| Compound | Theory | Specific mass [g/cm3] |
|---|---|---|
| amorphous Se85Mg9Ti6 oxynitride with 23% N | an ML model of a learned potential | 3.82 |
| melt-quenched amorphous (SiO$_2$)$_{0.857}$(Al$_2$O$_3$)$_{0.109}$(Sc$_2$O$_3$)$_{0.034}$ | an ML model of a learned potential | 2.32 |